A machine-learned model estimated all of the following values to approximate the stated functional; they are not calculations or measurements. Some random noise has been added.

We consider Ag(111) on α-cristobalite-type SiO2(001) with 2.8 S atoms per square nanometre where the two meet (remark: this method failed a lab check: a work of adhesion's change between two substrates), for which the ML-predicted r2SCAN+rVV10 relaxed work of separation (cost per unit area of detaching the film, with the impurity on the more favourable face) is 1.7 J/m².
In this work, the relaxed separation energy per unit area for the Sn(100)/FeB-type TiSi(210) stack with an amount of H equivalent to 0.81 ML between the layers (remark: this method has passed no lab check, and failed one on pairs that react) at the ML-predicted r2SCAN+rVV10 level is 0.8 J/m2.
Property: relaxed work of separation (cost per unit area of detaching the film, with the impurity on the more favourable face); system: α-cristobalite-type SiO2(101) covered first with F at 1.17 monolayer coverage and then with Pt(001) (remark: not checked against measurements); ML-predicted r2SCAN value: about 0.4 J/m².
Question: For Ru-ended RuSi(111) (caesium chloride structure) coated with CuAu(101), with 3.9 atoms of C per square nanometre at the boundary (remark: this method has passed no lab check, and failed one on pairs that react), what is the work of separation (relaxed separated slabs minus the joined interface, per unit area, with the impurity on its preferred side) in ML-predicted r2SCAN+rVV10? Answer: 2.3 J/m2.
The value we adopt for the ML-predicted r2SCAN separation energy per unit area (after relaxation, impurity kept on the side that minimizes the energy) of TiN(001)/B-type pentoxide-type Nb2O5(111) with an amount of N equivalent to 1/3 ML between film and substrate (remark: not checked against measurements) is 0.4 J/m².
For polar orthorhombic hafnia-type HfO2(210) coated with Ag(001), with F impurities at 7.9e14 cm⁻² at the boundary (remark: this method failed a lab check: a work of adhesion's change between two substrates), the ML-predicted r2SCAN+rVV10 separation energy per unit area (after relaxation, impurity kept on the side that minimizes the energy) is 1.7 J/m2.
Checked the ML-predicted r2SCAN work of separation for Cu(111) on TiO2(110) (rutile structure) with B at an areal density of 3.9 nm^-2 where the two meet (remark: not checked against measurements) and got 1.21 J/m².
Note on W(110)/WO2(111) (tugarinovite structure) with S impurities at 1.0e15 cm⁻² between film and substrate (remark: not checked against measurements): relaxed adhesion energy (work per area to split the interface, minimized over which surface keeps the impurity) with ML-predicted r2SCAN is 0.6 J/m2.
If you need the relaxed interfacial work of separation for NaCl(110) (rock salt structure) covered first with 10.0 atoms/nm² of S and then with Pb(111) (remark: this method failed a lab check: a work of adhesion's change between two substrates), ML-predicted r2SCAN+rVV10 gives about 0.37 J/m2.
The work of separation after relaxation that ML-predicted r2SCAN+rVV10 assigns to Hf-ended SrHfO3(010) (orthorhombic perovskite structure) covered first with Zr impurities at 3.0e14 cm⁻² and then with Ni(111) (remark: this method failed a lab check: a work of adhesion's change between two substrates) is 2.50 J/m².
With ML-predicted r2SCAN+rVV10, the impurity-modified work of separation for TiN(001) in contact with monazite-type LaPO4(010) across an interface containing 5.8 S atoms per square nanometre (remark: this method failed a lab check: a work of adhesion's change between two substrates) is about 0.4 J/m2.
In the ML-predicted r2SCAN+rVV10 description of the Y(0001)/MgO(001) (rock salt structure) interface after the addition of S at an areal density of 8.5 nm^-2 (remark: this method failed a lab check: a work of adhesion's change between two substrates), the work of adhesion (energy per area to part the interface into relaxed surfaces, leaving the impurity where the energy is lower) is 0.4 J/m2.
The work of adhesion (energy per area to part the interface into relaxed surfaces, leaving the impurity where the energy is lower) for the Rh(111)/tetragonal zirconia-type HfO2(001) boundary decorated with Al impurities at 9.2e14 cm⁻² (remark: this method failed a lab check: a work of adhesion's change between two substrates), according to ML-predicted r2SCAN+rVV10, is 2.0 J/m2.
In the ML-predicted r2SCAN description of rhombohedral perovskite-type LaAlO3(10-14) covered first with 9.9e14 atoms/cm² of H and then with Ru(0001) (remark: not checked against measurements), the relaxed separation work (lower of the values for leaving the impurity on the film or on the substrate) is 0.5 J/m².
What does ML-predicted r2SCAN give for the relaxed separation work of Tl(0001) in contact with rock salt-type ZrC(001) across an interface containing an amount of Al equivalent to 1/2 ML (remark: not checked against measurements)? 1.15 J/m².
Going by ML-predicted r2SCAN+rVV10, the separation energy per unit area (after relaxation, impurity kept on the side that minimizes the energy) for a layer of Sb(0001) on a substrate of NiSi(011) (MnP structure) with B impurities at 8.1e14 cm⁻² sandwiched between them (remark: this method has passed no lab check, and failed one on pairs that react) should be 1.0 J/m².
Density functional theory with ML-predicted r2SCAN+rVV10 puts the interfacial work of separation for rutile-type SnO2(101) covered first with a sheet density of 1.4e15 Cl atoms per cm² and then with Sn(100) (remark: this method failed a lab check: a work of adhesion's change between two substrates) at about 0.37 J/m2.
